Surrogate-model predictions

3C-SiC, Ge on Si's site next to interstitial K
functional: ML-HSE06
binding energy associated with Ge_Si(0) + K_i(+1) → Ge_Si–K_i(+1): 0.06 eV

baddeleyite-type HfO2, first-neighbour pair formed by the B-on-Hf substitution and Ba at a site normally held by Hf
functional: ML-HSE06
reaction energy gain for B_Hf(0) + Ba_Hf(0) → B_Hf–Ba_Hf(0): 2.32 eV